# Machine-learning estimates for real and hypothetical materials

1. triclinic Mg<sub>8</sub>S<sub>12</sub>Sr<sub>3</sub>Zn (space group No. 1), (110)-oriented surface: ML-DFT (r2SCAN) surface energy σ 0.6 J/m2
2. Ba2CaRuSb3 (space group Cmcm), (100) surface: ML-DFT (r2SCAN) surface energy σ 0.5 J/m2